Estimates, from a fitted model

Columns: ML-estimated Poisson's ratio; ML-estimated formation enthalpy per atom [eV/at.]; ML-estimated room-temperature thermal conductivity [W/mK]
SrSiNi: 0.31, -0.55, 10.5
Cu5As1.2P0.8: 0.36, -0.07, 14.9
TaTi2: 0.39, -0.02, 13.3
Ga2La3O2N3: 0.29, -2.0, 3.01
Ti3Hf2In3Nb2: 0.31, -0.27, 10.4
Zr0.94Y0.06O1.971: 0.31, -3.8, 4.32
Cs0.99Rb0.01O1.87: 0.34, -1.0, 0.99
RuGa3Lu2: 0.26, -0.68, 13.4
Al3LiH11N: 0.23, -0.23, 3.53
Hf1.4Nb0.6GaC: 0.22, -0.8, 23.6
Sn2Ce3: 0.25, -0.78, 1.22
CuZnSi2: 0.27, -0.04, 35.0